Neural-network predictions for known or invented materials.

ML-r²SCAN predicts that monoclinic CsPaTiO5 (space group C2/c, #15) has an estimated bandgap energy of 3.66 eV.

ML-r²SCAN gives Zr2TlN MAX phase a mean linear CTE at 300 K of 8.8 ×10⁻⁶ K⁻¹.

ML-r2SCAN+U predicts that trigonal CsLaMo2O8 (space group P-3m1, #164) has a me* of 1.92 m_0.

ML-r²SCAN predicts that orthorhombic Sr4Sc3Al3Pd7 (space group Pnma, #62) has a formation energy of -0.73 eV atom⁻¹.

ML-r²SCAN predicts that amorphous SiO2 with a MoRu metal gate (remark: a learned potential made the glass) has a work of separation W_sep without relaxation of 1.34 J/m2.

ML-RPBE gives the (0001) face of rhombohedral Mo6Ir7 (space group R-3m, #166) a ΔE_ads(HCOO) at the RPBE level of -1.43 eV.

ML-HSE06 with spin–orbit coupling gives the junction between GaAsSb (Sb fraction 0.875) and GaAs on a (110) GaSb substrate (remark: this method failed a lab check) a CBO (GaAs − GaAs0.125Sb0.875) of -0.76 eV.

ML-r2SCAN+U gives the (001) surface of V(SO4)F (space group C2/c) a surface energy σ of 0.65 J/m2.